Within ML-r2SCAN meta-GGA, orthorhombic LiLa2PS5 (Cmme, no. 67) is found to have a static dielectric constant κ of 16.0. Within ML-r2SCAN+rVV10, the (100) surface of tetragonal ZrGeO4 (zirconium orthogermanate) (I41/amd, no. 141) is found to have an IP of 7.83 eV. Within ML-r2SCAN meta-GGA, the (10-11) surface of hexagonal Sr5Ga5Si (P-6m2, no. 187) is found to have a surface formation energy of 0.69 J m⁻². The (113) surface of Zr3RuPd (P4/mmm) was studied in ML-DFT (PBEsol), where its vacuum work function equals 3.81 eV. Within ML-r2SCAN meta-GGA, amorphous (ZnO)0.654(La2O3)0.235(BaO)0.111 (remark: a learned potential made the glass) is found to have a static relative permittivity of 18.5. Within ML-r2SCAN meta-GGA, Ti7C2 (P63/mmc) is found to have a predicted band gap E_g of 0.00 eV. stannite Cu2CdGeTe4(001) grown on tetragonal Ni2B(101), coincidence cell 4 was studied in ML-r2SCAN+rVV10 (remark: this method failed a lab check), where its work of interfacial separation equals 2.05 J m⁻². Within ML-r2SCAN meta-GGA, a dilute Zn solute in bcc elemental magnesium is found to have a solution energy E_sol (elemental solute reference) of 0.01 eV.